Estimates, from a fitted model

Columns: ML-estimated stiffness coefficient C33 [GPa]; ML-estimated bulk modulus [gigapascals]; ML-estimated average atomic volume [Å³]; ML-estimated highest phonon frequency [cm⁻¹]
PbBr₄ (lead tetrabromide) | 19.3 11.3 36.1 225
Ga5AgTe6S2 | 58 38.0 28.0 340
LuAsS₄ | 83 42.2 23.2 432
CeDy₂Si₂Ag | 119 72 23.7 301
YSbO4 | 273 158 12.62 762
YRh₂B₂C | 307 210 12.22 1212
InNiO4 | 283 175 10.65 736
Mn₂.₄₆Sn₁.₅₄ | 139 59 17.65 254
Sc0.7Tm0.3 | 95 52 26.6 209
NaTa₂O₆ | 273 150 12.00 931
S₃Ni₂ | 180 96 15.34 400
Sr₅Pb₃ | 40.9 30.3 37.8 140
CoGe₂ (cobalt digermanide) | 272 143 14.39 274
AlTbB₂Ir₂ | 336 204 13.63 731
KScTl₃AsS₅ | 56 27.6 26.1 384
YGe2Ni2 | 197 121 16.02 271